Machine-learning estimates for real and hypothetical materials (not first-principles results).

ML-r²SCAN run on amorphous Ti40Si30La30 oxide (remark: a learned potential made the glass) finished: estimated bandgap with tail states = 3.34 eV